Surrogate-model predictions

Q: What does ML-predicted r2SCAN+rVV10 give for a film of V3Sn(100) on AlP(100) (remark: this method failed a lab check: work of separation)?
A: The separation work is 3.09 J/m².

Q: What does ML-predicted r2SCAN+rVV10 give for a film of CuCl(110) on CsS(101)?
A: The separation work is 0.31 J/m².